According to ML-r2SCAN, tetragonal Ge7 In17 S42 Sn2 (space group I4̄) has a bulk modulus B0 of 37 GPa.
According to ML-r2SCAN, tetragonal intermetallic SnZn₂Ga₂ (space group I4/mmm) has a bulk modulus B0 of 66 GPa.
At the ML-r²SCAN+U level, rhombohedral cadmium gallium selenide (Cd₃Ga₂Se₆) (space group R3) shows a bulk modulus B0 of 36 GPa.
According to ML-r2SCAN, hexagonal intermetallic Li₄Al₃ (space group P6/mmm) has a bulk modulus B0 of 42 GPa.
At the ML-r2SCAN level, monoclinic Co1 Ir2 Ni2 Pd1 Ti6 (space group Cm) shows a bulk modulus B0 of 185 GPa.
At the ML-r²SCAN+rVV10 level, Na2Mg5V2Ga2Te8Se3 (space group P4/nmm) shows a bulk modulus B0 of 38 GPa.
According to ML-r²SCAN+U, cubic lithium iron aluminum oxide (LiFe₄AlO₈) (space group F4̄3m) has a bulk modulus B0 of 174 GPa.
According to ML-r²SCAN+rVV10, TeOBr4 (space group I4) has a bulk modulus B0 of 14 GPa.
At the ML-r2SCAN level, tetragonal intermetallic Sr₇Zn₂₁InCu₁₀ (space group I4mm) shows a bulk modulus B0 of 62 GPa.
At the ML-r2SCAN level, cubic intermetallic MnCo₂Re₆Ru₃ (space group Pm3̄m) shows a bulk modulus B0 of 312 GPa.
At the ML-r2SCAN level, rhombohedral Al1 H3 O6 Sc2 (space group R3̄c) shows a bulk modulus B0 of 131 GPa.
According to ML-r2SCAN, tetragonal Fe3 Ni1 Sc1 Sn2 Zn1 (space group P4/mmm) has a bulk modulus B0 of 112 GPa.